Machine-learning estimates, not calculations

Task: estimate the estimated r2SCAN+rVV10 result for iron carbide (110) (Pnma) on top of niobium(111) (Im-3m).
Answer: interface separation energy 4.59 J m⁻²

Task: estimate the estimated r2SCAN+rVV10 result for aluminum arsenide (111)A (F-43m) on top of Ge2As2Te5(0001) (P-3m1).
Answer: interface separation energy 0.58 J m⁻²

Q: What does estimated r2SCAN+rVV10 give for indium(001) (I4/mmm) on top of K3OI(100) (Pm-3m) (remark: this method failed a lab check: work of separation)?
A: The interface separation energy is 1.09 J m⁻².

Task: estimate the estimated r2SCAN+rVV10 result for platinum(111) bonded to corundum-structured gallium oxide (11−20) (remark: this method failed a lab check: a work of adhesion's change between two substrates).
Answer: work of interfacial separation per unit area 1.59 J m⁻²

Q: What does estimated r2SCAN+rVV10 give for LiPd(10-10) (P-6m2) on top of titanium monosilicide (110) (Pnma)?
A: The interface separation energy is 3.05 J m⁻².

Q: What does estimated r2SCAN+rVV10 give for tantalum oxynitride (11-1) (P21/c) on top of lead telluride (100) (Fm-3m)?
A: The interface separation energy is 0.58 J m⁻².

Task: estimate the estimated r2SCAN+rVV10 result for MnPd(110) (P4/mmm) on top of neodymium oxyselenide (01-11) (P-3m1) (remark: this method failed a lab check: work of separation).
Answer: interface separation energy 1.21 J m⁻²

Q: What does estimated r2SCAN+rVV10 give for tin(100) bonded to bismuth oxychloride (001) (remark: this method failed a lab check: a work of adhesion's change between two substrates)?
A: The work of interfacial separation per unit area is 0.29 J m⁻².

Q: What does estimated r2SCAN+rVV10 give for R-3m NaN3(11-20) on F-43m AlP(110)?
A: The interface separation energy is 0.71 J m⁻².

Q: What does estimated r2SCAN+rVV10 give for tin dioxide (110) (P42/mnm) on top of calcium peroxide (001) (I4/mmm)?
A: The interface separation energy is 0.81 J m⁻².

Task: estimate the estimated r2SCAN+rVV10 result for rhodium(110) (Fm-3m) on top of ruthenium diboride (110) (Pmmn).
Answer: interface separation energy 4.32 J m⁻²

Q: What does estimated r2SCAN+rVV10 give for FeAl3Si2(001) (Pbcn) on top of iridium triarsenide (100) (Im-3) (remark: this method failed a lab check: work of separation)?
A: The interface separation energy is 2.34 J m⁻².

Q: What does estimated r2SCAN+rVV10 give for I41md TaP(103) on Im-3m V(100)?
A: The interface separation energy is 4.18 J m⁻².

Q: What does estimated r2SCAN+rVV10 give for PtTe(0001) (R-3m) on top of SrGeTeO6(11-20) (P312) (remark: this method failed a lab check: work of separation)?
A: The interface separation energy is 0.7 J m⁻².

Q: What does estimated r2SCAN+rVV10 give for tantalum disilicide (10-10) (P6422) on top of BaNbO3(110) (Pm-3m)?
A: The interface separation energy is 1.94 J m⁻².

Q: What does estimated r2SCAN+rVV10 give for tungsten monoboride (001) (I41/amd) on top of tin disulfide (0001) (P-3m1) (remark: this method failed a lab check: work of separation)?
A: The interface separation energy is 1.36 J m⁻².